ML estimates (not first-principles results).

Within ML-r2SCAN, amorphous Ga oxynitride with 37% N (remark: a learned potential made the glass) is found to have a formation energy per atom of -1.64 eV/atom.
melt-quenched amorphous Ge0.27As0.67Te0.06 was studied in ML-r2SCAN+D3 (remark: a learned potential made the glass), where its formation energy per atom equals 0.03 eV/atom.
Within ML-r2SCAN, melt-quenched amorphous Si0.45Sc0.31Al0.24O1.725 (remark: a learned potential made the glass) is found to have a formation energy per atom of -3.19 eV/atom.
Within ML-r2SCAN+D3, melt-quenched amorphous Ge0.2Si0.06Se0.74 (remark: a learned potential made the glass) is found to have a formation energy per atom of -0.17 eV/atom.
melt-quenched amorphous silicon aluminum oxynitride (Al/(Si+Al) = 0.34, N/(N+O) = 0.26) was studied in ML-r2SCAN (remark: a learned potential made the glass), where its formation energy per atom equals -2.41 eV/atom.
melt-quenched amorphous silicon aluminum tantalum oxynitride (Al/(Si+Al+Ta) = 0.17, Ta/(Si+Al+Ta) = 0.13, N/(N+O) = 0.1) was studied in ML-r2SCAN (remark: a learned potential made the glass), where its formation energy per atom equals -2.70 eV/atom.
amorphous As37Ga5Se29S29 was studied in ML-r2SCAN+D3 (remark: a learned potential made the glass), where its formation energy per atom equals -0.10 eV/atom.
Within ML-r2SCAN, amorphous Sb51Al41Ta8 oxynitride with 24% N (remark: a learned potential made the glass) is found to have a formation energy per atom of -1.94 eV/atom.
Within ML-r2SCAN+D3, melt-quenched amorphous Si0.08Te0.92 (remark: a learned potential made the glass) is found to have a formation energy per atom of 0.10 eV/atom.
Within ML-r2SCAN, amorphous Ti52Sr36Mg12 oxide (remark: a learned potential made the glass) is found to have a formation energy per atom of -3.10 eV/atom.
Within ML-r2SCAN, melt-quenched amorphous silicon magnesium oxynitride (Mg/(Si+Mg) = 0.5, N/(N+O) = 0.37) (remark: a learned potential made the glass) is found to have a formation energy per atom of -2.20 eV/atom.
Within ML-r2SCAN+D3, amorphous Ge21As3S76 (remark: a learned potential made the glass) is found to have a formation energy per atom of -0.16 eV/atom.
melt-quenched amorphous As–Te (10 at.% As and 90 at.% Te) was studied in ML-r2SCAN+D3 (remark: a learned potential made the glass), where its formation energy per atom equals 0.12 eV/atom.
Within ML-r2SCAN, amorphous Si81Al19 oxide (remark: a learned potential made the glass) is found to have a formation energy per atom of -2.93 eV/atom.
melt-quenched amorphous Si0.9Sc0.1O1.95 was studied in ML-r2SCAN (remark: a learned potential made the glass), where its formation energy per atom equals -2.97 eV/atom.
amorphous Ga37Ge12Se41Te10 was studied in ML-r2SCAN+D3 (remark: a learned potential made the glass), where its formation energy per atom equals -0.43 eV/atom.